Surrogate-model predictions

diamond-cubic Ge, single N interstitial and the O_Ge substitutional defect on neighbouring sites | surrogate HSE06 | binding energy of the pair in charge state -1 1.86 eV
zinc-blende InP (F-43m), As on In's site next to Nb on In's site | ML-predicted HSE06 | binding energy for all-neutral constituents 0.32 eV
θ-Al2O3, nearest-neighbor pair of indium in place of one aluminum atom and a copper atom occupying an aluminum site | ML-predicted HSE06 | energy gain upon Cu_Al(-1) + In_Al(0) → Cu_Al–In_Al(-1) 0.07 eV
zinc-blende SiGe, Be on Si's site next to Na on Ge's site, an ordered alloy | estimated HSE06 | Fermi-level-dependent binding energy at mid-gap 0.5 eV
rock-salt MgO, C on Mg's site next to Sc on Mg's site | ML-predicted HSE06 | pair binding energy at total charge -4 2.74 eV
zinc-blende BAs, interstitial Cr next to interstitial Mn | estimated HSE06 | binding energy for E_F pinned at the valence band's top 0.18 eV
α-quartz SiO2 (P3221), zinc substituting for silicon paired with an extra, interstitial oxygen atom | ML-predicted HSE06 | binding energy (positive if they attract) (between neutral defects) 2.23 eV
monoclinic ZrO2, In occupying one Zr site in the first coordination shell of the Cl_O substitutional defect | ML-predicted HSE06 | binding energy of the 0 complex 0.88 eV
rhombohedral LaAlO3, Ca on Al's site next to Si on Al's site | ML-HSE06 | binding energy with pair and constituents neutral 5.1 eV
zinc-blende GaAs, single Ga atom replacing As adjacent to Mg at a site normally held by Ga | ML-estimated HSE06 | fixed-charge binding energy (q = 0) 0.71 eV
HfZrO4 (Pc), extra, interstitial chromium atom beside a W_Hf substitution, an ordered alloy | ML-estimated HSE06 | energy lowering upon pairing, W_Hf(0) + Cr_i(0) → W_Hf–Cr_i(0) 0.81 eV
4H-SiC, interstitial Be next to interstitial K | ML-predicted HSE06 | binding energy for Be_i(+2) + K_i(+1) → Be_i–K_i(+3) -0.64 eV